Al0.3125Ga0.6875As0.4375P0.5625/In0.0625Al0.125Ga0.8125As interface on a (001) ZnSe substrate; ML-HSE06 + SOC (remark: this method failed a lab check); Ev(first layer) - Ev(second layer): -0.32 eV
crystalline Mo3Ti on amorphous HfO2; ML-r2SCAN (remark: a learned potential made the glass); work of separation W_sep without relaxation: 2.92 J/m^2
amorphous SiO2-Ta2O5-Y2O3 (22.2 mol% Ta2O5 and 4.4 mol% Y2O3, balance SiO2); an ML model of a learned potential; mass density ρm: 4.12 g/cm^3
Ca6MgMo3O14 (P1); ML-r2SCAN+U; mh: 11.6 m0
PtP2 (110)/Sb2Se3 (100) junction; ML-r2SCAN+rVV10 with HSE06 band edges; Ev(film) - Ev(substrate): 0.05 eV
tetragonal lanthanum molybdenum oxide La2MoO6 (I-42m, tetragonal), temperature: 300; ML-r2SCAN; isotopically pure average lattice thermal conductivity at 300 K (r2SCAN, BTE): 2.60 W/mK
cubic niobium copper silver selenide NbCu2AgSe4 (P-43m, cubic); ML-TASK; estimated Eg: 1.88 eV
tetragonal ZrO(MoO4) (P-4m2, tetragonal); ML-HSE06; estimated Eg: 3.74 eV
Y2NF3 (P42/mcm); ML-r2SCAN+rVV10; estimated Eg: 2.85 eV
monoclinic lithium zinc germanate (Li2ZnGeO4) (Pc, monoclinic); ML-r2SCAN+rVV10; static dielectric constant: 6.6
orthorhombic ZnAlON (Pmc21, orthorhombic), Li at the Zn position (LiZn); ML-r2SCAN with HSE06 band edges (remark: further charges may be stable); transition level ε(0/−1) measured from the VBM: 1.33 eV
orthorhombic ErAg6Al6 intermetallic (Immm, orthorhombic); ML-r2SCAN, quasi-harmonic to first order; mean linear thermal expansion coefficient at 300 K from r2SCAN: 15.8 10⁻⁶/K
1L WSi2N4 contacted by As (01-12); ML-r2SCAN+rVV10 with HSE06 band edges (remark: this method failed a lab check); electron injection barrier: 1.42 eV
SrNdSbS4 (Pnma), Sr vacancy, in the growth that favours it most; ML-r2SCAN+rVV10 with HSE06 band edges (remark: further charges may be stable); defect formation enthalpy with the Fermi energy at midgap: 0.84 eV
monoclinic vanadium oxytrifluoride (VOF3) (P21/c, monoclinic), H interstitial (H(i)); ML-r2SCAN+rVV10 with HSE06 band edges (remark: further charges may be stable); transition level ε(+1/0) measured from the VBM: 3.47 eV
monoclinic Mg4Sn3GeN8 (Pm, monoclinic); ML-r2SCAN+rVV10; bulk modulus: 144 GPa
tetragonal hafnium phosphide Hf2P (I41/amd, tetragonal); ML-r2SCAN; ρ(300 K): 46.4 μΩ·cm
trigonal Ga3Bi2Mo6Pd10C9 (P-3m1, trigonal), (0001) face; ML-r2SCAN; surface energy γ: 0.42 J/m^2
orthorhombic strontium zinc oxide SrZn2O3 (Immm, orthorhombic), Li at the Sr position (LiSr), in the growth that favours it most; ML-r2SCAN with HSE06 band edges (remark: further charges may be stable); defect formation enthalpy with the Fermi energy at midgap: 0.64 eV
Sr (111)/Mo-terminated tungsten carbide-structured MoC (0001); ML-r2SCAN+rVV10 (remark: this method failed a lab check); work of separation: 1.89 J/m^2
amorphous Al2O3-doped GeO2 (4.7 mol% Al2O3); ML-r2SCAN with HSE06's shift (remark: a learned potential made the glass; this method failed a lab check); estimated band gap energy by the Tauc method: 4.80 eV
La2MgS4 (Cmc21); ML-r2SCAN; formation energy from the elements: -2.23 eV/atom
TiN (001)/TiSi2 (111) (C54 type); ML-r2SCAN+rVV10 (remark: this method failed a lab check); work of separation: 1.44 J/m^2
InxGa1−xAs (x = 0.1875)/In0.1875Al0.8125As0.625Sb0.375 interface on a (001) InP substrate; ML-HSE06 + SOC (remark: this method failed a lab check); Ev(first layer) - Ev(second layer): 0.10 eV
cubic PdNb6 intermetallic (Pm-3m, cubic), (1 1 0) face; ML-r2SCAN; workfunction: 4.39 eV
rhombohedral barium scandium niobium sulfide Ba2ScNbS6 (R-3m, rhombohedral), (01-15) face; ML-r2SCAN+rVV10; surface energy γ: 0.55 J/m^2
rhombohedral calcium cadmium gallium chloride CaCdGa2Cl8 (R-3, rhombohedral); ML-r2SCAN+rVV10; mh: 5.7 m0
monoclinic C10H8Cl4O6Pb (C2/c, monoclinic), N at the O position (NO); ML-DD-RSH-CAM (remark: further charges may be stable); transition level ε(+1/0) measured from the VBM: 1.52 eV
O8Li22I6N2Sn2 (C2/c); ML-r2SCAN+rVV10; mh: 7.4 m0
Ba4As2O (101) deposited on BaGeF6 (11-20); ML-r2SCAN+rVV10 (remark: this method failed a lab check); work of separation: 0.54 J/m^2
trigonal strontium tin germanide Sr4SnGe (P31c, trigonal); ML-r2SCAN (remark: without LO-TO splitting); top zone-centre optical mode: 152 1/cm
monoclinic Zr3Cd4Sn3Te12Se (P21/m, monoclinic); ML-PBEsol; static dielectric constant: 36.6